Estimates, from a fitted model

# ML-estimated forbidden gap [eV]; ML-estimated thermal conductivity [W/m·K]; ML-estimated bulk modulus [GPa]; ML-estimated formation enthalpy [eV/atom]
Cl1 Cs1 I2 Mg1 5.6 0.48 14.8 -1.79
P3 Y1 Zn3 0.8 4.0 74 -0.76
Ag1.95Zn1.1Ge0.864Pt0.096Se4 1.6 0.55 52 -0.39
GaCl2.85Br0.15 5.4 1.3 9.5 -1.36
In0.01Ga0.99Sb 0.68 20 56 -0.21
As8 Ga3 In10 P5 1.0 6.7 66 -0.35
KCuSe0.3S0.7 1.9 1.6 36.9 -0.87
Fe0.17Zr0.8Hf0.2Se2 0.40 1.4 53 -1.41
Sb2Se1.26S1.74 1.4 1.1 28.1 -0.27
Y2SeO2 [P-3m1] 3.7 8.0 114 -3.57
K2Pb0.99Au0.04I5.96 1.8 0.38 12.0 -0.96
Ga3 O3 V1 [P-1, No. 2] 1.2 3.1 109 -1.76
Cl1 Se4 Tc3 1.3 1.3 31.2 -0.58
ScF2.97Cl0.03 8.8 8 62 -4.22
Rb0.75K0.25SmGeSe4 [P2_12_12_1, No. 19] 2.2 0.76 22.6 -1.30
KErCu2S3 2.2 1.3 58 -1.33
Cu2O0.83N0.17 [Pn-3m, No. 224] 2.2 4.2 109 -0.44
Sn0.98Li0.02Te 0.27 3.3 37.3 -0.31
Cs2 P6 S19 Yb2 2.3 1.3 18.1 -0.87
NaAlTe2O6 4.4 1.9 54 -1.90
FeSe0.2S0.8Cl7 2.6 1.1 11.0 -0.67
Si0.01Ge0.99 0.72 19 73 -0.03
Ag2 Cd1 Ge1 Se4 1.4 0.55 49.5 -0.35
InBi2Se2.4S1.6Cl [C2/m, No. 12] 1.3 0.61 40.2 -0.58
Ag1 Bi1 Br6 Rb2 2.1 0.37 23.4 -1.22
WS0.03O2.97 2.7 6.7 107 -2.16
Al0.9CuGa0.1O2 3.4 6.2 190 -2.29
Bi1 I1 O4 Pr1 Sb1 1.9 1.2 67 -2.00
Y0.94Pr0.06ZnPO 2.1 3.7 107 -2.12
Ho2Hf0.94Pt0.06Se5 0.9 1.1 76 -1.84
Al1 Na3 O7 Si2 [P6_3/m, No. 176] 6.2 2.6 72 -2.91
MnBe0.1Zn0.9Co4O8 [Fd-3m, No. 227] 1.5 5.7 198 -1.57